Calculated results with some random noise added

A defect pair of gallium replacing aluminum and lanthanum replacing aluminum in alpha-Al₂O₃ was studied in approximate HSE06, where its E_b (Ga_Al⁰ + La_Al⁺ → (Ga_Al-La_Al)⁺, positive if bound) equals 0.47 eV.
Within approximate HSE06, a defect pair of lithium replacing zinc and a fluorine interstitial defect in InGaZnO₄ (indium gallium zinc oxide) (#10) (ordered alloy) (remark: Li_Zn–F_i(+2) can rearrange into a lower defect; Li_Zn–F_i can rearrange into a lower defect; F_i can rearrange into a lower defect) is found to have an E_b (Fermi level at the valence band maximum, positive if bound) of 0.35 eV.
A defect pair of carbon replacing nitrogen and a hydrogen interstitial defect in N₂OSi₂ (#36) was studied in approximate HSE06, where its E_b (neutral pair from neutral constituents, positive if bound) equals 4.72 eV.
Within approximate HSE06, a defect pair of chlorine replacing sulfur and niobium replacing molybdenum in molybdenite (MoS₂) (#194) is found to have an E_b (Fermi level at the valence band maximum, positive if bound) of 0.94 eV.
Within approximate HSE06, C on Si's site next to Sn on Si's site in diamond cubic Si (Fd-3m) is found to have an E_b (neutral pair from neutral constituents, positive if bound) of 0.23 eV.
A defect pair of boron replacing aluminum and yttrium replacing aluminum in AlN (aluminum nitride) was studied in approximate HSE06, where its E_b (Fermi level at the valence band maximum, positive if bound) equals 1.07 eV.
A defect pair of arsenic replacing silicon and carbon replacing silicon in zinc-blende Si₀.₅Ge₀.₅ (ordered alloy) was studied in approximate HSE06 (remark: C_Si(0) can rearrange into a lower defect), where its E_b (neutral pair from neutral constituents, positive if bound) equals 0.19 eV.
Within approximate HSE06, S on P's site next to a vacancy of P in zinc-blende GaP (F-43m) (remark: S_P–v_P can rearrange into a lower defect; v_P can rearrange into a lower defect) is found to have an E_b (Fermi level at the valence band maximum, positive if bound) of -0.7 eV.
Within approximate HSE06, a defect pair of nitrogen replacing oxygen and silicon replacing aluminum in rhombohedral perovskite AlLaO₃ is found to have an E_b (neutral pair from neutral constituents, positive if bound) of 3.73 eV.
Within approximate HSE06, a defect pair of chlorine replacing oxygen and magnesium replacing zirconium in monoclinic O₂Zr (#14) is found to have an E_b (Cl_O⁺ + Mg_Zr²⁻ → (Cl_O-Mg_Zr)⁻, positive if bound) of 1.53 eV.
A defect pair of titanium replacing silicon and a hydrogen interstitial defect in 4H-CSi (#186) was studied in approximate HSE06, where its E_b (Ti_Si⁰ + Hᵢ⁺ → (Ti_Si-Hᵢ)⁺, positive if bound) equals 0.81 eV.
Within approximate HSE06, a defect pair of silicon replacing arsenic and an arsenic vacancy defect in GaAs (gallium arsenide) (remark: v_As can rearrange into a lower defect) is found to have an E_b (Si_As⁻ + Vac_As⁻ → (Si_As-Vac_As)²⁻, positive if bound) of -0.2 eV.
Within approximate HSE06, a defect pair of carbon replacing boron and carbon replacing nitrogen in BN (#216) is found to have an E_b (neutral pair from neutral constituents, positive if bound) of 6.02 eV.
Within approximate HSE06, a defect pair of carbon replacing oxygen and lithium replacing gallium in monoclinic Ga₂O₃ (remark: C_O–Li_Ga(0) has rearranged away from the named sites) is found to have an E_b (neutral pair from neutral constituents, positive if bound) of 3.44 eV.
A defect pair of a vacancy and a fluorine interstitial defect in Ge was studied in approximate HSE06, where its E_b (Vac_Ge⁻ + Fᵢ⁺ → (Vac_Ge-Fᵢ)⁰, positive if bound) equals 2.04 eV.
Within approximate HSE06, a defect pair of carbon replacing silicon and magnesium replacing silicon in alpha-quartz O₂Si (remark: C_Si–Mg_Si(+2) can rearrange into a lower defect; the host may rearrange around C_Si–Mg_Si(+2); C_Si–Mg_Si can rearrange into a lower defect; the host may rearrange around Mg_Si(+1); a lower state of Mg_Si(+1) may be missing) is found to have an E_b (C_Si⁺ + Mg_Si⁺ → (C_Si-Mg_Si)²⁺, positive if bound) of 1.72 eV.
A defect pair of the fluorine self-interstitial and the fluorine self-interstitial in fluorite CaF₂ was studied in approximate HSE06, where its E_b (Fermi level in the middle of the gap, positive if bound) equals -0.17 eV.
A defect pair of nitrogen replacing oxygen and a copper interstitial defect in m-HfO₂ was studied in approximate HSE06, where its E_b (neutral pair from neutral constituents, positive if bound) equals 4.12 eV.
Within approximate HSE06, a defect pair of calcium replacing gallium and phosphorus replacing nitrogen in GaN (gallium nitride) (remark: Ca_Ga–P_N can rearrange into a lower defect) is found to have an E_b (Fermi level in the middle of the gap, positive if bound) of -0.07 eV.
A defect pair of chlorine replacing oxygen and fluorine replacing oxygen in ZnO (zinc oxide) was studied in approximate HSE06, where its E_b (neutral pair from neutral constituents, positive if bound) equals -1.31 eV.
A defect pair of carbon replacing arsenic and silicon replacing indium in CuAu-I ordered In₀.₅Ga₀.₅As (#115) (ordered alloy) was studied in approximate HSE06 (remark: C_As–Si_In(0) can rearrange into a lower defect), where its E_b (Fermi level in the middle of the gap, positive if bound) equals 0.19 eV.
A defect pair of nitrogen replacing oxygen and silicon replacing germanium in alpha-quartz GeO₂ was studied in approximate HSE06, where its E_b (N_O⁰ + Si_Ge⁰ → (N_O-Si_Ge)⁰, positive if bound) equals -0.08 eV.
N on O's site next to Sc on Mg's site in MgO (Fm-3m) was studied in approximate HSE06, where its E_b (N_O⁰ + Sc_Mg⁺ → (N_O-Sc_Mg)⁺, positive if bound) equals 0.25 eV.
A defect pair of aluminum replacing yttrium and aluminum replacing yttrium in C-type O₃Y₂ was studied in approximate HSE06, where its E_b (neutral pair from neutral constituents, positive if bound) equals -0.15 eV.
Within approximate HSE06, a defect pair of oxygen replacing nitrogen and a silicon vacancy defect in β-N₄Si₃ (remark: the host may rearrange around O_N–v_Si(+1); O_N–v_Si can rearrange into a lower defect; v_Si can rearrange into a lower defect) is found to have an E_b (O_N⁺ + Vac_Si⁰ → (O_N-Vac_Si)⁺, positive if bound) of 1.74 eV.
Within approximate HSE06, a defect pair of phosphorus replacing silicon and titanium replacing hafnium in HfO₄Si (#141) is found to have an E_b (P_Si⁺ + Ti_Hf²⁻ → (P_Si-Ti_Hf)⁻, positive if bound) of 1.14 eV.
Within approximate HSE06, a defect pair of chlorine replacing selenium and a selenium vacancy defect in 2H-Se₂W is found to have an E_b (Cl_Se⁰ + Vac_Se⁻ → (Cl_Se-Vac_Se)⁻, positive if bound) of 0.75 eV.
A defect pair of oxygen replacing phosphorus and a phosphorus vacancy defect in InP (indium phosphide) was studied in approximate HSE06 (remark: the host may rearrange around O_P–v_P(+2)), where its E_b (O_P⁺ + Vac_P⁺ → (O_P-Vac_P)²⁺, positive if bound) equals 0.48 eV.
Within approximate HSE06, a defect pair of magnesium replacing titanium and sodium replacing strontium in tetragonal O₃SrTi (#140) (remark: sensitive to the host's soft mode; the perfect host can distort, which the reference lacks; the host may rearrange around Mg_Ti–Na_Sr(0); the host may rearrange around Mg_Ti(0)) is found to have an E_b (neutral pair from neutral constituents, positive if bound) of 0.24 eV.